| compound | space group | method | result |
|---|---|---|---|
| CrS2PO6 | R3 | ML-r²SCAN+U and HSE06 | high-frequency relative permittivity 3.2 |
| monoclinic La2PuO6 | No. 15 | ML-r²SCAN+U and HSE06 | high-frequency relative permittivity 4.7 |
| orthorhombic ZnAl2GeSe6 | No. 33 | ML-r²SCAN and r²SCAN+rVV10 | high-frequency relative permittivity 6.1 |
| monoclinic AsO2F | No. 14 | ML-HSE06, on the structure from r²SCAN | high-frequency dielectric constant (HSE06) 2.7 |
| ZnTeO4 | P21/c | ML-HSE06 hybrid DFT | high-frequency relative permittivity 4.0 |
| LiAg3Ta4O12 | R3 | ML-HSE06 hybrid DFT | high-frequency relative permittivity 5.1 |
| triclinic RbS2Se4 | No. 2 | ML-r2SCAN meta-GGA | ε_elec from r2SCAN 6.0 |
| rhombohedral Sc2ZnCO6 | No. 146 | ML-HSE06 hybrid DFT | high-frequency relative permittivity 3.8 |
| tetragonal Ga2SiS | No. 115 | ML-r2SCAN meta-GGA | ε_elec from r2SCAN 11 |
| orthorhombic TmCuS2 | No. 62 | ML-HSE06 hybrid DFT | high-frequency relative permittivity 6.3 |
| monoclinic Ba7RaSb4O2 | No. 4 | ML-r2SCAN meta-GGA | ε_elec from r2SCAN 7.5 |
| monoclinic Hf2TiO6 | No. 12 | ML-r²SCAN0 | high-frequency relative permittivity 4.1 |